Task: estimate the ML-r²SCAN+rVV10 result for TiSb2(110) (I4/mcm)/LaPd3(100) (Pm-3m).
Answer: junction contact potential -0.1 eV

Q: What does ML-r²SCAN+rVV10 give for Pnma PtSi(011) on P63/mmc PtSn(10-10)?
A: The junction contact potential is 0.6 eV.

Q: What does ML-r²SCAN+rVV10 give for Fm-3m Al(100) on Pm-3m YPt3(111)?
A: The junction contact potential is -0.1 eV.

Task: estimate the ML-r²SCAN+rVV10 result for ZrMo2(100) (Fd-3m)/Ti2AlC(0001) (P63/mmc), lattice match 2.
Answer: junction contact potential -0.9 eV

Task: estimate the ML-r²SCAN+rVV10 result for YPt2(111) (Fd-3m)/TiB(101) (Pnma).
Answer: junction contact potential 0.6 eV

Task: estimate the ML-r²SCAN+rVV10 result for R-3m Sb(0001) on P6/mmm LaZn5(11-21).
Answer: junction contact potential 0.4 eV

Q: What does ML-r²SCAN+rVV10 give for MoTe2(001) (P21/m)/Au(111) (Fm-3m), lattice match 4?
A: The junction contact potential is -0.5 eV.

Task: estimate the ML-r²SCAN+rVV10 result for Pb(111) (Fm-3m)/Y2C(0001) (R-3m).
Answer: junction contact potential -0.2 eV